Values estimated by a neural network for possibly hypothetical materials (not simulated directly):

orthorhombic ZrRu(010) slab (Cmcm, #63); ML-BEEF-vdW, on RPBE's structures; BEEF-vdW nitrogen adsorption energy E_ads -1.27 eV
monoclinic CdSbAs(001) slab (C2, #5); an ML model of the study of adsorption in HSE06 (starting from r2SCAN's structures); ΔE_S* (HSE06) -0.01 eV